Estimates from a network trained on simulations for known or invented materials (not calculations)

With ML-r2SCAN meta-GGA, we obtain for Sr2NiCuSn4 (P31m) a worst-axis ρ_0λ of 32.3 ×10⁻¹⁶ Ω m².

With ML-r2SCAN meta-GGA, we obtain for Hf2Zr6Co3Au (C222) a worst-axis ρ_0λ of 27.2 ×10⁻¹⁶ Ω m².

Calculations on tetragonal B2 C1 N1 Ni2 Y2 (P4mm) with ML-r2SCAN meta-GGA yield a worst-axis ρ_0λ of 17.5 ×10⁻¹⁶ Ω m².

With ML-r2SCAN meta-GGA, we obtain for tetragonal Ho9 In16 La10 Ru2 (P-4m2) a worst-axis ρ_0λ of 77 ×10⁻¹⁶ Ω m².

With ML-r2SCAN meta-GGA, we obtain for Ca2Ru2Al (Immm) a worst-axis ρ_0λ of 73 ×10⁻¹⁶ Ω m².

With ML-r2SCAN meta-GGA, we obtain for Sr2CuPdO4 (P4/mmm) a worst-axis ρ_0λ of 418 ×10⁻¹⁶ Ω m².

Calculations on Zn2InGeMo9Pd2 (P1) with ML-r2SCAN meta-GGA yield a worst-axis ρ_0λ of 33.1 ×10⁻¹⁶ Ω m².

Calculations on tetragonal Pd1 Y4 (I-4m2) with ML-r2SCAN meta-GGA yield a worst-axis ρ_0λ of 53 ×10⁻¹⁶ Ω m².

Calculations on orthorhombic Ga3 Si4 Sr2 (Ibam) with ML-r2SCAN meta-GGA yield a worst-axis ρ_0λ of 49.3 ×10⁻¹⁶ Ω m².

Calculations on GeCsCu2 (R3m) with ML-r2SCAN meta-GGA yield a worst-axis ρ_0λ of 134 ×10⁻¹⁶ Ω m².

Calculations on LaMg2SnGe (I4mm) with ML-r2SCAN meta-GGA yield a worst-axis ρ_0λ of 24.6 ×10⁻¹⁶ Ω m².

Calculations on tetragonal Co1 Ho5 O1 (P4/mmm) with ML-r2SCAN meta-GGA yield a worst-axis ρ_0λ of 35.0 ×10⁻¹⁶ Ω m².

Calculations on orthorhombic Ba1 Br2 Ir1 (Cmcm) with ML-r2SCAN meta-GGA yield a worst-axis ρ_0λ of 716 ×10⁻¹⁶ Ω m².

With ML-r2SCAN meta-GGA, we obtain for orthorhombic Ge1 In1 Sc1 (Amm2) a worst-axis ρ_0λ of 21.8 ×10⁻¹⁶ Ω m².

With ML-r2SCAN meta-GGA, we obtain for tetragonal Co1 Ni2 Pt1 (P4mm) a worst-axis ρ_0λ of 9.4 ×10⁻¹⁶ Ω m².

Calculations on rhombohedral N1 Ti2 Zn2 (R-3m) with ML-r2SCAN meta-GGA yield a worst-axis ρ_0λ of 27.1 ×10⁻¹⁶ Ω m².

With ML-r2SCAN meta-GGA, we obtain for NbV2N2 (R-3m) a worst-axis ρ_0λ of 12.1 ×10⁻¹⁶ Ω m².

Calculations on LaZr4WN5 (R3m) with ML-r2SCAN meta-GGA yield a worst-axis ρ_0λ of 31.0 ×10⁻¹⁶ Ω m².

Calculations on trigonal Nb12 Pt5 Rh5 Sn1 V1 (P-3) with ML-r2SCAN meta-GGA yield a worst-axis ρ_0λ of 23.2 ×10⁻¹⁶ Ω m².

With ML-r2SCAN meta-GGA, we obtain for LaAuFe (Pnma) a worst-axis ρ_0λ of 40.5 ×10⁻¹⁶ Ω m².

With ML-r2SCAN meta-GGA, we obtain for Zr6MoIn5 (P2/m) a worst-axis ρ_0λ of 33.2 ×10⁻¹⁶ Ω m².

With ML-r2SCAN meta-GGA, we obtain for monoclinic Cu1 Ga3 Pt1 (P21/m) a worst-axis ρ_0λ of 17.4 ×10⁻¹⁶ Ω m².

With ML-r2SCAN meta-GGA, we obtain for orthorhombic Cu2 Ir2 La5 S8 (Cmmm) a worst-axis ρ_0λ of 266 ×10⁻¹⁶ Ω m².

Calculations on orthorhombic Ba5 Ir5 Sr2 (Pmmm) with ML-r2SCAN meta-GGA yield a worst-axis ρ_0λ of 84 ×10⁻¹⁶ Ω m².